# Neural-network predictions for materials that may not exist

ML-DFT (r2SCAN) predicts that the amorphous ZrO2–LuMg interface (remark: a learned potential made the glass; this method failed a lab check) has a metal gate effective work function of 3.6 eV. ML-DFT (r2SCAN) gives the amorphous Al2O3–V3Mn interface (remark: a learned potential made the glass; this method failed a lab check) a metal gate effective work function of 3.9 eV. ML-DFT (r2SCAN) gives the amorphous HfO2–BaPt interface (remark: a learned potential made the glass; this method failed a lab check) a metal gate effective work function of 3.4 eV. ML-DFT (r2SCAN) predicts that the amorphous Al2O3–crystalline RuNbN2 interface (remark: a learned potential made the glass; this method failed a lab check) has a metal gate effective work function of 3.9 eV. ML-DFT (r2SCAN) predicts that the amorphous HfO2–Nb3Zr interface, with 2 interfacial O atoms per nm² (remark: a learned potential made the glass; this method failed a lab check) has a metal gate effective work function of 3.7 eV. ML-DFT (r2SCAN) predicts that Mn3Pd on amorphous Al2O3 with 7 O/nm² between them (remark: a learned potential made the glass; this method failed a lab check) has a metal gate effective work function of 5.5 eV. ML-DFT (r2SCAN) gives crystalline Ni3Al on amorphous ZrO2 (remark: a learned potential made the glass; this method failed a lab check) a metal gate effective work function of 4.2 eV. ML-DFT (r2SCAN) predicts that LaNb on amorphous ZrO2 (remark: a learned potential made the glass; this method failed a lab check) has a metal gate effective work function of 3.6 eV. ML-DFT (r2SCAN) predicts that the amorphous Al2O3–TaC interface, with 4.5 interfacial O atoms per nm² (remark: a learned potential made the glass; this method failed a lab check) has a metal gate effective work function of 5.6 eV. ML-DFT (r2SCAN) predicts that the amorphous Al2O3–crystalline TaVN2 interface (remark: a learned potential made the glass; this method failed a lab check) has a metal gate effective work function of 3.4 eV. ML-DFT (r2SCAN) predicts that the amorphous HfSiO4–crystalline ReRu interface (remark: a learned potential made the glass; this method failed a lab check) has a metal gate effective work function of 4.7 eV. ML-DFT (r2SCAN) predicts that the amorphous HfO2–RuTa interface (remark: a learned potential made the glass; this method failed a lab check) has a metal gate effective work function of 3.9 eV. ML-DFT (r2SCAN) gives the amorphous Al2O3–SbTa interface (remark: a learned potential made the glass; this method failed a lab check) a metal gate effective work function of 4.7 eV. ML-DFT (r2SCAN) predicts that the amorphous Al2O3–largely disordered Ca3Al interface, with 7 interfacial O atoms per nm² (remark: a learned potential made the glass; this method failed a lab check) has a metal gate effective work function of 3.1 eV. ML-DFT (r2SCAN) predicts that the amorphous HfO2–CaAs interface (remark: a learned potential made the glass; this method failed a lab check) has a metal gate effective work function of 3.5 eV. ML-DFT (r2SCAN) predicts that crystalline ReZr on amorphous Al2O3 (remark: a learned potential made the glass; this method failed a lab check) has a metal gate effective work function of 3.7 eV.